These notes report only estimates from a machine-learned model of what the named methods would give, not calculations or measurements. Some random noise has been added.

The ML-HSE06 prediction for the neutral complex binding energy of ZnS containing an interstitial Mn atom and the Zn monovacancy as nearest neighbours is 5.8 eV.
For the first-neighbour pair formed by Cl substituting for N and a single Ti interstitial in wurtzite GaN, ML-HSE06 gives the binding energy (separated minus paired, all defects neutral) as -0.4 eV.
For the first-neighbour pair formed by Ta on the Si sublattice and the Ni interstitial in silicon, we find the ML-HSE06 complex binding energy (sum of the two neutral formation energies minus that of the neutral pair) to be about 2.5 eV.
The bulk-to-interface transfer energy (dopant energy at the best interface site minus that in the semiconductor) obtained with ML-r2SCAN for the N interstitial at the interface that Si(001) forms with amorphous In0.8Nb0.2O1.7 (remark: an idealized interface; a learned potential made the glass) is -1.6 eV.
